Neural-network predictions (not simulated directly).

Calculations on monoclinic Mo2AgScZr2O12 (space group C2) with ML-hybrid DFT (HSE06) yield an electronic permittivity of 4.8.
Calculations on tetragonal SnCaLi2F8 (space group I-4) with ML-DFT (r2SCAN) yield an electronic permittivity of 2.1.
With ML-DFT (r2SCAN), we obtain for tetragonal Sn2Ag2Si3P6 (space group I-42m) an electronic permittivity by r2SCAN of 17.
Calculations on AgCl (space group P63mc) with ML-DFT (r2SCAN) yield an electronic permittivity of 3.7.
With ML-DFT (r2SCAN), we obtain for CaHfGe2O7 (space group C2) an electronic permittivity of 3.4.
Calculations on V12CrGaSb6O48 (space group Cc) with ML-DFT (r2SCAN) yield an electronic permittivity of 3.9.
Calculations on orthorhombic Bi10Gd5I3Br2O20 (space group Imm2) with ML-hybrid DFT (HSE06) yield an electronic permittivity of 5.4.
Calculations on orthorhombic Bi3SbO7 (space group Cmcm) with ML-DFT (r2SCAN) yield an electronic permittivity by r2SCAN of 5.8.
With ML-hybrid DFT (HSE06), we obtain for monoclinic rubidium tetrafluoromanganate(II) (space group C2/m) an electronic permittivity of 2.1.
With ML-DFT (r2SCAN), we obtain for monoclinic Fr3Sb4P9O34 (space group P21) an electronic permittivity of 2.7.
With ML-hybrid DFT (HSE06), we obtain for orthorhombic Zn3MgO4 (space group Pca21) an electronic permittivity of 3.5.
Calculations on Ba3SrCu8B8O24 (space group P-1) with ML-r2SCAN and HSE06 yield an electronic permittivity of 3.2.
Calculations on tetragonal CoNdCaO4 (space group I4mm) with ML-HSE06, on the structure from r2SCAN+U yield an electronic permittivity of 4.9.
Calculations on monoclinic AlNaOS (space group Cc) with ML-r2SCAN and r2SCAN+rVV10 yield an electronic permittivity of 3.1.
Calculations on NiSnSe3 (space group C2/m) with ML-r2SCAN and r2SCAN+rVV10 yield an electronic permittivity of 10.
With ML-DFT (r2SCAN), we obtain for BaTi(PO4)2 (space group C2/m) an electronic permittivity of 3.3.